Surrogate-model predictions

Mo2GaC(0001)/Ir4Si5(001); surrogate r²SCAN+rVV10; work of separation: 4.57 J/m²
I4/mmm Bi2O2Se(101) on Fm-3m K2O(111); surrogate r²SCAN+rVV10; work of separation: 0.89 J/m²